Mg$_{1.03}$AsCd$_{0.1}$ | ML-estimated thermal conductivity | 1.47 W m⁻¹ K⁻¹

Sc3Si2 | ML-estimated thermal conductivity | 5.7 W m⁻¹ K⁻¹

Y$_{0.9}$Tb$_{0.1}$B$_{5.9}$ | ML-estimated thermal conductivity | 43.3 W m⁻¹ K⁻¹

RbSiNbS$_{5}$ | ML-estimated thermal conductivity | 0.289 W m⁻¹ K⁻¹